Q: What does ML-r2SCAN+rVV10 give for C2/c Cu6Sn5(110) on Pnnm OsP2(001)?
A: The interface dipole is -0.70 eV.

Q: What does ML-r2SCAN+rVV10 give for Fd-3m LaPt2(111) on F-43m GaN(111)B, fit 3?
A: The interface dipole is -2.80 eV.

Q: What does ML-r2SCAN+rVV10 give for TiSi₂(001) (Cmcm) on top of hexagonal GaS(0001)?
A: The interface dipole is 0.26 eV.

Q: What does ML-r2SCAN+rVV10 give for MgPt₂(100) (Pa-3) on top of orthorhombic CoAsS(100), fit 4?
A: The interface dipole is -0.23 eV.

Q: What does ML-r2SCAN+rVV10 give for trigonal HfTe₂(0001) on top of NaCl-type KI(100)?
A: The interface dipole is 0.15 eV.

Task: estimate the ML-r2SCAN+rVV10 result for cubic AcH₂(111) on top of hexagonal NaO(0001).
Answer: interface dipole 0.53 eV

Q: What does ML-r2SCAN+rVV10 give for P213 ZrOS(110) on F-43m InP(110)?
A: The interface dipole is -0.04 eV.

Q: What does ML-r2SCAN+rVV10 give for 1:2 ordered perovskite Ba₃MgNb₂O₉(0001) on top of cubic InP(110)?
A: The interface dipole is -2.50 eV.

Q: What does ML-r2SCAN+rVV10 give for monoclinic ZrS₃(001) on top of cubic CdSe(100)?
A: The interface dipole is -0.39 eV.

Task: estimate the ML-r2SCAN+rVV10 result for tetragonal ZnGeP₂(110) on top of high-temperature hexagonal BaAl₂O₄(0001).
Answer: interface dipole 1.44 eV

Q: What does ML-r2SCAN+rVV10 give for cubic BaZrO₃(100) on top of trigonal MgI₂(0001)?
A: The interface dipole is 0.39 eV.

Q: What does ML-r2SCAN+rVV10 give for Fm-3m Ir(100) on I-4 ZnIn2Te4(001), fit 2?
A: The interface dipole is 0.95 eV.

Task: estimate the ML-r2SCAN+rVV10 result for monoclinic Ga₂O₃(100) on top of defect chalcopyrite ZnAl₂Te₄(100).
Answer: interface dipole 0.49 eV

Task: estimate the ML-r2SCAN+rVV10 result for monoclinic Ba₂TiO₄(001) on top of orthorhombic ZnSb(001).
Answer: interface dipole -2.05 eV

Task: estimate the ML-r2SCAN+rVV10 result for cubic Si(100) on top of tetragonal NiSi₃P₄(100).
Answer: interface dipole -0.21 eV

Task: estimate the ML-r2SCAN+rVV10 result for monoclinic ZrO₂(111) on top of cubic CdTe(110).
Answer: interface dipole -0.17 eV